ML-r2SCAN predicts that the (100) surface plane of Sm7VO4Se8 (Pbam) (remark: 4f levels left out) has an ionization energy of 4.5 eV.